ML-DFT-r2SCAN gives Y2Rh4SrAs3 (space group P-6m2) a shear modulus G of 48 GPa.
ML-r2SCAN on a learned potential's paths predicts that Cu diffusion via vacancies in CuZn2Ga (space group Fm-3m) (path: the easiest) has a migration barrier of 0.7 eV.
ML-HSE06+D3 predicts that Zr(CO3)2 (space group R-3) has an estimated E_gap of 5.4 eV.
ML-DFT-r2SCAN gives Ta2NbFe9 (space group R-3m) an ωp of 2.7 eV.
ML-RPBE predicts that a (10-1) slab of ReMnGe2 (space group P2_1) has a ΔE_H (RPBE) of -0.4 eV.
ML-DFT-HSE06 predicts that GdIn2Sb5At3Os3 (space group P-1) has an estimated E_gap of 0.9 eV.
ML-DFT-r2SCAN predicts that a (110) slab of Sr3LaMg4 (space group P4/mmm) has a γ_surf of 0.6 J/m2.
ML-r2SCAN with hybrid band edges gives amorphous Ta0.9Si0.1O1.49N0.64 on GaN (remark: a learned potential made the glass; this method failed a lab check) a CBO (Ta0.9Si0.1O1.49N0.64 relative to GaN) of 0.7 eV.
ML-r2SCAN+rVV10 gives amorphous As43Ge23Se34 (remark: a learned potential made the glass) an energy of formation ΔEf of 0.0 eV atom⁻¹.
ML-DFT-r2SCAN predicts that Nb9O21(PO4) (space group P3_1) (remark: without LO-TO splitting) has a highest-frequency Γ mode without LO–TO splitting of 1104 cm-1.
ML-r2SCAN+rVV10 predicts that amorphous Pb41H16Co27N16 at 2.329 g/cm³ (remark: a learned potential made the glass) has a modulus of elasticity of 57 GPa.
ML-DFT-r2SCAN predicts that AuAlO2 (space group P6_3/mmc) has an electron effective mass m* of 0.6 m_e.
ML-DFT-r2SCAN gives the (110) surface of NbMo2 (space group Fd-3m) an electron work function of 4.2 eV.
ML-r2SCAN with HSE06's shift gives amorphous Hf0.46Y0.42Si0.12O0.716N0.716 (remark: a learned potential made the glass; this method failed a lab check) an estimated Tauc gap energy ET of 3.4 eV.
ML-r2SCAN with HSE06's shift gives amorphous 89.5TeO2-10.5Ta2O5 (mol%) (remark: a learned potential made the glass; this method failed a lab check) an estimated Tauc gap energy ET of 3.6 eV.
ML-DFT-HSE06 predicts that La3Zn4Ga4Cu2 (space group R-3) has an estimated E_gap of 0.0 eV.
ML-DFT-r2SCAN gives a (111) slab of lanthanum monosilicate (space group Pnnm) an ionisation energy of 5.6 eV.
ML-DFT-r2SCAN predicts that crystalline Mo3Pd on amorphous HfO2 (remark: a learned potential made the glass) has an unrelaxed interfacial separation energy per unit area of 2.5 J/m2.
ML-DFT-r2SCAN gives ScGaWO6 (space group C2/c) an estimated E_gap of 3.1 eV.
ML-DFT-r2SCAN gives Ni3(PO4)2 (space group P222) (remark: without LO-TO splitting) a highest-frequency Γ mode without LO–TO splitting of 1120 cm-1.
ML-r2SCAN with hybrid band edges gives 4H-SiC covered by Al0.7Ti0.3N1.1 (remark: a learned potential made the glass; this method failed a lab check) a CBO (Al0.7Ti0.3N1.1 relative to 4H-SiC) of -0.3 eV.
an ML model of a learned potential predicts that amorphous Ga24Si16Te43S17 has a ρ_mass of 4.2 g/cc.
ML-DFT-HSE06 gives C7H10F6O3 (space group P2_1) an estimated E_gap of 7.7 eV.
ML-DFT-HSE06 predicts that Ba2VO3(PO4) (space group I-4) has an ion-clamped dielectric constant of 2.9.